ML-r²SCAN+rVV10 gives Y3SeS2F3 (space group P21) a density of 4.8 g/cm³.